* tetragonal N2 Ru1 Sr2 (space group I4/mmm): ML-r2SCAN shear modulus 39.0 GPa
* tetragonal Ga1 Ir1 Zn2 (space group P4/mmm): ML-r2SCAN shear modulus 57 GPa